Predictions of a model fitted to DFT for known or invented materials (not first-principles results).

At the ML-DFT-r2SCAN level, the tantalum vanadium oxide Ta₃V₇O₂₅ (C2/m, monoclinic) shows a modulus of rigidity (G) of 40.7 GPa.
According to ML-r2SCAN with hybrid band edges, amorphous P₀.₆Hf₀.₄O₁.₇ on a Ge substrate (remark: a learned potential made the glass; this method failed a lab check) has a CBO (insulator relative to the semiconductor) of 3.87 eV.